# Predictions of a model fitted to DFT for possibly hypothetical materials (not first-principles results)

We ran ML-DFT-r2SCAN on WRu4Si2Al [I4mm] and found that its spontaneous magnetization is 0.029 T.
When Ag2MgPt3 [#164] is calculated with ML-DFT-r2SCAN, the wavelength of the dip in reflectivity is 485 nm.
When GaW2Zn [#38] is calculated with ML-DFT-r2SCAN, the bulk resistivity × electron mean free path is 15.6 ×10⁻¹⁶ Ω m².
We ran ML-DFT-r2SCAN on Bi2Ho14Mg7Pd8S29 [#10] and found that its elastic tensor component C44 is 37.4 GPa.
We ran ML-DFT-r2SCAN on F4H4LiMgO [#33] and found that its Eb (electron polaron) is 282 meV.
We ran ML-r2SCAN+SOC on As2P8Pt3Se26 [#145] and found that its SOC-corrected r2SCAN band gap is 0.93 eV.
When Ba8Hf3O24Ta4 [#164] is calculated with ML-r2SCAN+SOC, the conduction-band spin-splitting constant α is 0.0000 eV Å.
We ran ML-r2SCAN+U on CuK3MgO8 [#12] and found that its energy of the next same-spin conduction band above the lowest conduction band is 0.11 eV.